A fitted model's guesses:

KV12C8Se8 (P3m1, trigonal); ML-r2SCAN; K0 59 GPa
BaGd2ZnO5 (Immm, orthorhombic); ML-r2SCAN+U; K0 135 GPa
ScPS4 (P-1, triclinic); ML-r2SCAN+rVV10; K0 23 GPa
Tb3MoB7 (P4mm, tetragonal); ML-r2SCAN; K0 161 GPa
PbGd2Se4 (P2/m, monoclinic); ML-r2SCAN; K0 46 GPa
Na6VH8 (Fm-3m, cubic); ML-r2SCAN+rVV10; K0 26 GPa
Y2Fe2O7 (Fd-3m, cubic); ML-r2SCAN+U; K0 184 GPa
TlCuTe4 (P21/c, monoclinic); ML-r2SCAN+rVV10; K0 31 GPa
Ba4Pd8Ge3P (I4/mmm, tetragonal); ML-r2SCAN; K0 63 GPa
TiGaAgPtO4 (Pmmn, orthorhombic); ML-r2SCAN+U; K0 179 GPa
Ta3Bi5 (P21/m); ML-r2SCAN; K0 39 GPa
Fr3RaPt2PbSb3 (Pm, monoclinic); ML-r2SCAN+rVV10; K0 21 GPa